Surrogate-model predictions

| crystal | method | remark | work of separation [J/m²] |
|---|---|---|---|
| Fm-3m Li2Se(110) on P4/mmm K2PtCl4(201) | surrogate r2SCAN+rVV10 | - | 0.23 |
| R-3m Bi2Te3(0001) on P4/nmm BiOF(001) | surrogate r2SCAN+rVV10 | - | 0.28 |
| P6/mmm LaCu2(10-10) on Pnma BaH2(100) | surrogate r2SCAN+rVV10 | this method failed a lab check: work of separation | 1.4 |
| C40 TaGe2(0001) on rhombohedral Fe2O3(0001) | surrogate r2SCAN+rVV10 | this method failed a lab check: work of separation | 2.22 |